Machine-learning estimates, not calculations

- Pm-3m ZrRh3(110) on Pm-3m Pd3Sn(110): ML-predicted r2SCAN+rVV10 work per unit area to separate the interface into two free surfaces 4.7 J m⁻²
- tetragonal ZrSiS(001) on hexagonal WN(10-12): ML-predicted r2SCAN+rVV10 work per unit area to separate the interface into two free surfaces 2.1 J m⁻²
- AlB2-type YSi2(10-10) on hexagonal AlB2(10-11): ML-predicted r2SCAN+rVV10 work per unit area to separate the interface into two free surfaces 1.8 J m⁻²
- cubic MgAu(100) on hexagonal Hf(0001): ML-predicted r2SCAN+rVV10 work per unit area to separate the interface into two free surfaces 3.4 J m⁻²
- P63/mmc Ti(0001) on Pbam Ru5Si3(100): ML-predicted r2SCAN+rVV10 work per unit area to separate the interface into two free surfaces 5.6 J m⁻²
- Fm-3m Pt(100) on P4/nmm LaCuOS(101): ML-predicted r2SCAN+rVV10 (remark: this method failed a lab check: work of separation) work per unit area to separate the interface into two free surfaces 1.9 J m⁻²
- hexagonal Be(0001) on hexagonal FeSn(0001): ML-predicted r2SCAN+rVV10 work per unit area to separate the interface into two free surfaces 3.6 J m⁻²
- trigonal V6C5(0001) on hexagonal Nb5N6(0001): ML-predicted r2SCAN+rVV10 work per unit area to separate the interface into two free surfaces 2.8 J m⁻²
- trigonal SiTe2(10-10) on trigonal Ag2BaS2(0001): ML-predicted r2SCAN+rVV10 (remark: this method failed a lab check: work of separation) work per unit area to separate the interface into two free surfaces 0.4 J m⁻²
- tetragonal BaO2(110) on rhombohedral Y6WO12(11-20): ML-predicted r2SCAN+rVV10 work per unit area to separate the interface into two free surfaces 1.1 J m⁻²
- I4/mmm Ca2ZnN2(001) on R-3m TlBiS2(01-12): ML-predicted r2SCAN+rVV10 work per unit area to separate the interface into two free surfaces 0.5 J m⁻²
- orthorhombic Zr3AlN(001) on orthorhombic CsS(011): ML-predicted r2SCAN+rVV10 (remark: this method failed a lab check: work of separation) work per unit area to separate the interface into two free surfaces 2.1 J m⁻²